## C in P63/mmc, dilute B solute on C's site
ML-r2SCAN+rVV10 results
enthalpy of solution from the pure element: 1.04 eV

## monoclinic Gd7NbSi3B21Os4 in P2/m
ML-r2SCAN results
estimated electronic band gap: 0.00 eV

## monolayer MoTe2 on Zn(0001)
ML-r2SCAN+rVV10 with HSE06 band edges results
remark: this method failed a lab check
n-SBH: 0.49 eV

## Ag(111)–scheelite-type CaMoO4(112) interface
ML-r2SCAN+rVV10 results
remark: this method failed a lab check
interfacial cleavage energy: 0.55 J/m^2

## Fe2Co in Pnma, (210) surface
ML-r2SCAN results
surface energy σ: 2.69 J/m^2

## BiGa31O48 in P1
ML-r2SCAN results
compression modulus: 203 GPa

## PtNi/amorphous HfO2
ML-r2SCAN results
remark: a learned potential made the glass
ideal work of separation with unrelaxed surfaces: 1.85 J/m^2

## monoclinic ZrSeS2 in P2_1/m
ML-r2SCAN+D4 results
ΔHf: -1.37 eV per atom